Estimates, from a fitted model

# ML-estimated Debye temperature [kelvin]; ML-estimated Young's modulus [gigapascals]
SnMo2O8 | 330 70
SrAl0.88Ga0.12Ge | 270 80
Co0.39Mn0.61 | 430 200
TaPtPb | 200 130
MgP2O6 | 620 120
LaAl4P2Ir | 380 150
CuRh2Se3.58Te0.42 | 190 68
HfTePt | 230 130
YGe12Os4 | 350 190
Ni3Ir3Fe3V | 380 280
Te3P | 130 24
Ti2Mg2Sb2OF2 | 310 100
Mo2In | 370 230
LaOBN | 390 140
Nb0.95Hf0.05 | 260 90
Ti2TbO2 | 450 210